A fitted model's guesses for real and hypothetical materials:

Calculations on L12 CuAu₃ (111)/hexagonal WSe₂ (0001) with ML-r2SCAN+rVV10 with HSE06 band edges (remark: this method failed a lab check) yield an electron barrier of 0.66 eV.